The numbers that follow are not calculations or measurements: all are machine-learned estimates of what the specified method would give. Some random noise has been added.

The value we adopt for the estimated HSE06 hybrid DFT E$_{bind}$ (neutral defects, energy cost of separating the pair) of the $\mathrm{P_{Ge}}$–$\mathrm{Li_{i}}$ center in zinc-blende GeSi (modeled as an ordered alloy) is 0.62 eV.
Within the estimated r2SCAN+rVV10 approximation, the separation energy per unit area (after relaxation, impurity kept on the side that minimizes the energy) for an interface holding 1.1e15 atoms/cm² of H between AgMg(110) and Mg-terminated MgB2(0001) (remark: this method has passed no lab check, and failed one on pairs that react) takes the value about 1.03 J m-2.
Q: What is the estimated r2SCAN+rVV10 work of separation (relaxed, with the impurity staying on whichever surface gives the lower energy) for the Al(001)/β-gallia-structured Ga2O3(010) boundary decorated with H at a coverage of 1.08 ML (remark: this method failed a lab check: a work of adhesion's change between two substrates)? A: 1.36 J m-2.
Estimated r2SCAN meta-GGA | the NiAl(110)/WSi2(001) junction incorporating 6.1 atoms of N per square nanometre (remark: not checked against measurements) | relaxed interfacial work of separation | 2.02 J m-2
